README: all listed values are machine-learned estimates of what the stated method would give and should not be cited as calculations or measurements. Some random noise has been added.

Surrogate r2SCAN meta-GGA | a substitutional S atom where a-Ti$_{0.6}$Zn$_{0.4}$O$_{1.6}$ meets SiGe(100) (remark: an idealized interface; a learned potential made the glass) | interfacial segregation energy (energy at the preferred interface site, taking the semiconductor interior as zero) | -1.2 eV
The surrogate r2SCAN meta-GGA number for the segregation energy per dopant atom of B on the Si sublattice at the buried interface of ScCo-covered silicon(110) (remark: an idealized interface) is -0.8 eV.
Evaluating the segregation energy (final minus initial energy as the dopant leaves the semiconductor interior for the best interface site) for the C interstitial at an interface site in the platinum (fcc)/silicon(111) stack (remark: an idealized interface) with surrogate r2SCAN meta-GGA gives -3.26 eV.
Turning to interstitial Mn located at the SiGe(110)/tantalum disilicide boundary (remark: an idealized interface), the surrogate r2SCAN meta-GGA segregation energy per dopant atom amounts to -2.65 eV.
The surrogate r2SCAN meta-GGA result for the segregation energy (energy change on moving the dopant from inside the semiconductor to its most stable interface site) of the Cu_i defect sitting between the hafnium nitride (rock salt) film and the silicon(110) surface (remark: an idealized interface) is -1.46 eV.
Next is the palladium monogermanide/silicon(100) interface with an interstitial Nb atom (remark: an idealized interface), where surrogate r2SCAN meta-GGA puts the segregation energy (final minus initial energy as the dopant leaves the semiconductor interior for the best interface site) at -1.78 eV.
For an interstitial S atom at the silicon(100) face beneath a layer of antimony (remark: an idealized interface), surrogate r2SCAN meta-GGA gives the segregation energy (energy change on moving the dopant from inside the semiconductor to its most stable interface site) as -2.4 eV.
The segregation energy (negative when the best interface site is more stable than a site inside the semiconductor) for one Mn atom in an interstitial position placed at the molybdenum-on-silicon(100) interface (remark: an idealized interface), according to surrogate r2SCAN meta-GGA, is -2.4 eV.
